| Compound | Symmetry | Case | Theory | Remark | Result |
|---|---|---|---|---|---|
| CaZr4As3P3O24 | R-3 | - | ML-DFT (r2SCAN) | - | m_h* 13 m_0 |
| Au (111) in contact with MgSiN2 (100) (β-NaFeO2 structure) | - | - | ML-r²SCAN+rVV10 with HSE06 band edges | - | n-type Schottky barrier 3.7 eV |
| As5 Ge1 K1 Na2 Sr7 Te3 | I222, No. 23 | (100) slab | ML-r²SCAN+rVV10 | - | surface energy σ 0.6 J m⁻² |
| amorphous As67Mg33 oxide | - | - | ML-DFT (r2SCAN) | a learned potential made the glass | formation energy per atom -2.2 eV atom⁻¹ |
| Au1 B1 O3 | P21/c, No. 14 | (11-2) slab | ML-r²SCAN+rVV10 | - | VBM depth below vacuum 7.4 eV |
| Cr1 F6 Li1 | R-3, No. 148 | - | ML-DFT (r2SCAN) | - | electron effective mass 12 m_0 |
| Li2NiO2 | Immm | O vacancy | ML-DD-RSH-CAM | further charges may be stable | acceptor ionization energy (0/−1) 4.2 eV |
| Ca1 Cu2 O4 | I41/a, No. 88 | (110) slab, from the bulk band edges | ML-hybrid DFT (HSE06) | - | VBM depth below vacuum 7.0 eV |